Learned estimates of DFT results (not first-principles results)

1. HfVP [P4/nmm], (001) surface: ML-DFT-r2SCAN direction-averaged surface stress (tensile positive) 1.12 N/m